Task: estimate the ML-HSE06 result for glassy Si0.77La0.23O1.885 (remark: a learned potential made the glass).
Answer: estimated Eg (with band tails) 5.8 eV

Task: estimate the ML-r2SCAN result for glassy Al0.49Si0.28Sr0.23O1.525 (remark: a learned potential made the glass).
Answer: estimated Eg (with band tails) 4.2 eV

Q: What does ML-HSE06 give for amorphous Mg32Al26Si24Sr18 oxide (remark: a learned potential made the glass)?
A: The estimated Eg (with band tails) is 5.1 eV.

Q: What does ML-HSE06 give for glassy As31Ga7Si12Te50 (remark: a learned potential made the glass)?
A: The estimated gap without tail states is 1.5 eV.

Q: What does ML-HSE06 give for glassy Ge21Se69Te10 (remark: a learned potential made the glass)?
A: The estimated gap without tail states is 2.2 eV.

Q: What does ML-r2SCAN give for glassy SiMgTaOxNy (Si:Mg:Ta = 58:26:16, O:N = 75:25) (remark: a learned potential made the glass)?
A: The estimated Eg (with band tails) is 3.0 eV.

Task: estimate the ML-r2SCAN result for glassy SiYOxNy (Si:Y = 75:25, O:N = 60:40) (remark: a learned potential made the glass).
Answer: estimated Eg (with band tails) 3.5 eV

Task: estimate the ML-HSE06 result for amorphous Se16As10S74 (remark: a learned potential made the glass).
Answer: estimated gap without tail states 2.9 eV

Q: What does ML-r2SCAN+D3 give for glassy As10Sn21Te69 (remark: a learned potential made the glass)?
A: The estimated gap without tail states is 0.9 eV.

Task: estimate the ML-HSE06 result for glassy S21Se50Si12Te17 (remark: a learned potential made the glass).
Answer: estimated gap without tail states 2.1 eV

Q: What does ML-HSE06 give for amorphous As50Ge12Se25S13 (remark: a learned potential made the glass)?
A: The estimated gap without tail states is 2.0 eV.

Q: What does ML-HSE06 give for glassy Y0.7Sr0.19Si0.11O1.46 (remark: a learned potential made the glass)?
A: The estimated Eg (with band tails) is 4.8 eV.